# Learned estimates of DFT results

We ran ML-r2SCAN+rVV10 on VK₂SbSeS₄ (P6₃/mmc) and found that its bulk modulus is 24.8 GPa.
We ran ML-r2SCAN+rVV10 on C21H21ISn (R3) and found that its estimated band gap is 3.53 eV.